Neural-network predictions (not calculations):

| Formula | Space group | System | Functional | Remark | Result |
|---|---|---|---|---|---|
| KLaS2 | R-3m, rhombohedral | S_i center, in the growth limit that most favours this defect | ML-r2SCAN+rVV10 with HSE06 band edges | further charges may be stable | midgap formation energy 1.25 eV |
| InNbO4 | P2/c | C on O's site, in the growth that favours it most | ML-r2SCAN with HSE06 band edges | further charges may be stable | midgap formation energy 3.34 eV |
| CaBeSn2As4 | I-4, tetragonal | Sb_Be center, in the growth limit that most favours this defect | ML-r2SCAN+rVV10 with HSE06 band edges | further charges may be stable | midgap formation energy 1.05 eV |
| AlV3O9 | C2/c, monoclinic | Te_i center, in the growth limit that most favours this defect | ML-r2SCAN with HSE06 band edges | further charges may be stable | midgap formation energy 1.87 eV |
| Cd4SeS3 | Pmn21, orthorhombic | F_S center | an ML model of the study of a defect (r2SCAN+rVV10, against HSE06's band edges, with one trapped carrier's self-interaction removed) | further charges may be stable | E_form (mid-gap Fermi level, growth conditions favoring the defect) 0.54 eV |
| HgCd2Te3 | Cc, monoclinic | V_Cd center, in the growth limit that most favours this defect | ML-r2SCAN+rVV10 with HSE06 band edges | further charges may be stable | midgap formation energy 1.15 eV |
| BaMg5As4 | P-3m1 | Al on Mg's site, in the growth that favours it most | ML-r2SCAN with HSE06 band edges | further charges may be stable | midgap formation energy 0.04 eV |
| Ag2CdSiTeS3 | Cm, monoclinic | Pt_Ag center | an ML model of the study of a defect (r2SCAN, against HSE06's band edges) | further charges may be stable | E_form (mid-gap Fermi level, growth conditions favoring the defect) 1.89 eV |
| Mg5O4Se | P3m1 | O vacancy, in the growth that favours it most | ML-r2SCAN+rVV10 with HSE06 band edges | further charges may be stable | midgap formation energy 0.83 eV |
| Mg2Cd2TeSe3 | C2, monoclinic | Cu_Cd center, in the growth limit that most favours this defect | ML-r2SCAN+rVV10 with HSE06 band edges | further charges may be stable | midgap formation energy 0.63 eV |
| Ag2CdZn3Ga2S8 | P1 | Li on Zn's site, in the growth that favours it most | ML-r2SCAN with HSE06 band edges | further charges may be stable | midgap formation energy 0.00 eV |
| Sn7GeO16 | Immm | interstitial Na | an ML model of the study of a defect (r2SCAN, against HSE06's band edges) | further charges may be stable | E_form (mid-gap Fermi level, growth conditions favoring the defect) 0.90 eV |
| La3InO6 | Cmc21, orthorhombic | Sn_In center, in the growth limit that most favours this defect | ML-r2SCAN with HSE06 band edges | further charges may be stable | midgap formation energy -0.39 eV |
| Ca6HfO8 | Fm-3m, cubic | V_Ca center | an ML model of the study of a defect (r2SCAN, against HSE06's band edges, with one trapped carrier's self-interaction removed) | further charges may be stable | E_form (mid-gap Fermi level, growth conditions favoring the defect) 0.51 eV |
| MgP2 | Pna21, orthorhombic | Nb_P center | an ML model of the study of a defect (r2SCAN, against HSE06's band edges) | further charges may be stable | E_form (mid-gap Fermi level, growth conditions favoring the defect) 4.78 eV |
| SiAsTe3 | R-3 | F on Te's site, in the growth that favours it most | ML-r2SCAN+rVV10 with HSE06 band edges | further charges may be stable | midgap formation energy 1.29 eV |
| Zn5Te4S | R3m, rhombohedral | Te_Zn center, in the growth limit that most favours this defect | ML-r2SCAN with HSE06 band edges | further charges may be stable | midgap formation energy 1.73 eV |
| Ba3Te2O9 | P63/mmc | C on O's site, in the growth that favours it most | ML-r2SCAN with HSE06 band edges | further charges may be stable | midgap formation energy 5.95 eV |
| MgSiO3 | R-3, rhombohedral | H_i center | an ML model of the study of a defect (r2SCAN, against HSE06's band edges) | further charges may be stable | E_form (mid-gap Fermi level, growth conditions favoring the defect) 2.24 eV |
| Ni5Al6O14 | Cmmm, orthorhombic | Ni_i center, in the growth limit that most favours this defect | ML-r2SCAN with HSE06 band edges | further charges may be stable | midgap formation energy 3.82 eV |
| MgZnHfO4 | Imma, orthorhombic | H_i center, in the growth limit that most favours this defect | ML-r2SCAN with HSE06 band edges | further charges may be stable | midgap formation energy 0.65 eV |
| YAgBr2Cl2 | Cmmm, orthorhombic | Tb_Y center | an ML model of the study of a defect (r2SCAN, against HSE06's band edges, with one trapped carrier's self-interaction removed) | further charges may be stable | E_form (mid-gap Fermi level, growth conditions favoring the defect) 0.23 eV |
| ZnPdO3 | R3c | Al on Zn's site, in the growth that favours it most | ML-r2SCAN with HSE06 band edges | further charges may be stable | midgap formation energy 0.08 eV |
| LaAlO3 | R-3c, rhombohedral | Cr_Al center, in the growth limit that most favours this defect | ML-r2SCAN with HSE06 band edges | further charges may be stable | midgap formation energy 0.05 eV |
| NaNb3O8 | Cmcm, orthorhombic | O_i center, in the growth limit that most favours this defect | ML-r2SCAN with HSE06 band edges | further charges may be stable | midgap formation energy 1.66 eV |
| Cu2SiS3 | Cc, monoclinic | P_S center, in the growth limit that most favours this defect | ML-r2SCAN with HSE06 band edges | further charges may be stable | midgap formation energy 0.41 eV |
| NdMoO4Br | P-1, triclinic | Zn_i center, in the growth limit that most favours this defect | ML-r2SCAN with HSE06 band edges | further charges may be stable | midgap formation energy 1.34 eV |
| ZnSnF6 | R-3, rhombohedral | Sb_Sn center, in the growth limit that most favours this defect | ML-r2SCAN with HSE06 band edges | further charges may be stable | midgap formation energy -1.06 eV |
| TlLiTe | Pnma, orthorhombic | H_i center, in the growth limit that most favours this defect | ML-r2SCAN+rVV10 with HSE06 band edges | further charges may be stable | midgap formation energy 1.62 eV |
| Zn2ZrO4 | C2/m, monoclinic | Cl_O center, in the growth limit that most favours this defect | ML-r2SCAN with HSE06 band edges | further charges may be stable | midgap formation energy 0.10 eV |
| Zn2Ti2SnO7 | Cmcm | interstitial Zn, in the growth that favours it most | ML-r2SCAN with HSE06 band edges | further charges may be stable | midgap formation energy 1.60 eV |
| MgZn3S4 | I-42m | Hf on Mg's site, in the growth that favours it most | ML-r2SCAN with HSE06 band edges | further charges may be stable | midgap formation energy 1.09 eV |